Machine-learning estimates, not calculations

1. orthorhombic SrSn (001)/hexagonal Mg (0001): estimated r²SCAN+rVV10 work per unit area to separate the interface into two free surfaces 1 J/m^2
2. orthorhombic FeAl3Si2 (110)/orthorhombic CaBr2 (110): estimated r²SCAN+rVV10 (remark: this method failed a lab check: work of separation) work per unit area to separate the interface into two free surfaces 0.5 J/m^2
3. Ca (111) bonded to TiAl-ended Ti3AlC (001) (antiperovskite structure): estimated r²SCAN+rVV10 (remark: this method has passed no lab check, and failed one on pairs that react) reversible work per unit area to separate the interface into two free surfaces 1.5 J/m^2
4. cubic LaB6 (111)/cubic MgAl2O4 (111): estimated r²SCAN+rVV10 (remark: this method failed a lab check: work of separation) work per unit area to separate the interface into two free surfaces 1.8 J/m^2
5. tetragonal FePt (101)/orthorhombic Y4C5 (100): estimated r²SCAN+rVV10 work per unit area to separate the interface into two free surfaces 2 J/m^2
6. Fddd TiSi2(001) on I41/amd BaCu2O2(001): estimated r²SCAN+rVV10 (remark: this method failed a lab check: work of separation) work per unit area to separate the interface into two free surfaces 2 J/m^2
7. cubic RbI (100)/triclinic HfZrO4 (001) [baddeleyite (001)]: estimated r²SCAN+rVV10 work per unit area to separate the interface into two free surfaces 0.6 J/m^2
8. P63/mmc Hf(0001) on R-3m CsICl2(10-11): estimated r²SCAN+rVV10 (remark: this method failed a lab check: work of separation) work per unit area to separate the interface into two free surfaces 2.5 J/m^2
9. hexagonal Ti2GaC (0001)/SiC (111)B [F-43m]: estimated r²SCAN+rVV10 (remark: this method failed a lab check: work of separation) work per unit area to separate the interface into two free surfaces 6.4 J/m^2
10. Fddd TiGe2(010) on Im-3m K(111): estimated r²SCAN+rVV10 work per unit area to separate the interface into two free surfaces 1 J/m^2
11. Cu(001) on RuO2(110) (rutile structure): estimated r²SCAN+rVV10 (remark: this method has passed no lab check, and failed one on pairs that react) reversible work per unit area to separate the interface into two free surfaces 2.1 J/m^2
12. cubic YSb (100)/B1 ThSe (100): estimated r²SCAN+rVV10 work per unit area to separate the interface into two free surfaces 1 J/m^2
13. cubic KCl (100)/orthorhombic AlO2H (100): estimated r²SCAN+rVV10 work per unit area to separate the interface into two free surfaces 0.4 J/m^2
14. 3C-Ag (111)/cubic ZnTe (111)A: estimated r²SCAN+rVV10 (remark: this method failed a lab check: work of separation) work per unit area to separate the interface into two free surfaces 0.9 J/m^2
15. Pt3Sn(111) on Si2N2O(110) (sinoite structure): estimated r²SCAN+rVV10 (remark: this method failed its lab check) reversible work per unit area to separate the interface into two free surfaces 1.9 J/m^2
16. cubic Ir (100)/orthorhombic MoO3 (100): estimated r²SCAN+rVV10 (remark: this method failed a lab check: work of separation) work per unit area to separate the interface into two free surfaces 1.3 J/m^2
17. TiN (001) bonded to NbSi2 (0001) (C40 structure): estimated r²SCAN+rVV10 (remark: this method has passed no lab check, and failed one on pairs that react) reversible work per unit area to separate the interface into two free surfaces 2.2 J/m^2
18. rhombohedral Bi2Te2S (0001)/tetragonal RbAgO (110): estimated r²SCAN+rVV10 work per unit area to separate the interface into two free surfaces 0.3 J/m^2
19. P63/mcm Ta5N6(10-10) on P-31m Ta2N(10-10): estimated r²SCAN+rVV10 work per unit area to separate the interface into two free surfaces 5 J/m^2
20. Pb (001) bonded to ZrSi (210) (FeB structure): estimated r²SCAN+rVV10 (remark: this method has passed no lab check, and failed one on pairs that react) reversible work per unit area to separate the interface into two free surfaces 1.3 J/m^2
21. Pd(001) on LiAlO2(100) (γ-LiAlO2 structure): estimated r²SCAN+rVV10 (remark: this method failed a lab check: a work of adhesion's change between two substrates) reversible work per unit area to separate the interface into two free surfaces 0.8 J/m^2
22. Co (0001) bonded to Ni2Si (210) (Co2Si structure): estimated r²SCAN+rVV10 (remark: this method has passed no lab check, and failed one on pairs that react) reversible work per unit area to separate the interface into two free surfaces 4.4 J/m^2
23. fcc Cu (100)/β-Mn-type Mo3Al2C (100): estimated r²SCAN+rVV10 work per unit area to separate the interface into two free surfaces 3.7 J/m^2
24. hexagonal Mg (10-11)/trigonal HfSe2 (0001): estimated r²SCAN+rVV10 (remark: this method failed a lab check: work of separation) work per unit area to separate the interface into two free surfaces 0.6 J/m^2
25. Rh (111) bonded to NiSi2 (111) (fluorite structure): estimated r²SCAN+rVV10 (remark: this method has passed no lab check, and failed one on pairs that react) reversible work per unit area to separate the interface into two free surfaces 4.3 J/m^2
26. P6/mmm TaB2(0001) on I4122 CdAs2(100): estimated r²SCAN+rVV10 (remark: this method failed a lab check: work of separation) work per unit area to separate the interface into two free surfaces 2.5 J/m^2
27. P4/nmm ThOTe(001) on Cmcm AgCuS(010): estimated r²SCAN+rVV10 work per unit area to separate the interface into two free surfaces 0.5 J/m^2
28. cubic Fe3O4 (100)/tetragonal PbF4 (001): estimated r²SCAN+rVV10 (remark: this method failed a lab check: work of separation) work per unit area to separate the interface into two free surfaces 5 J/m^2
29. orthorhombic Ag3PS4 (010)/tetragonal Bi2O2Se (101): estimated r²SCAN+rVV10 work per unit area to separate the interface into two free surfaces 0.4 J/m^2
30. tetragonal Sr2TiO4 (110)/cubic Mg3P2 (110): estimated r²SCAN+rVV10 work per unit area to separate the interface into two free surfaces 1.3 J/m^2
31. Hf (0001) bonded to Sn-ended CaSnO3 (010) (orthorhombic perovskite structure): estimated r²SCAN+rVV10 (remark: this method failed a lab check: a work of adhesion's change between two substrates) reversible work per unit area to separate the interface into two free surfaces 5 J/m^2
32. P42/m La2Pd2O5(110) on P63/mmc BaNiO3(10-10): estimated r²SCAN+rVV10 work per unit area to separate the interface into two free surfaces 1.3 J/m^2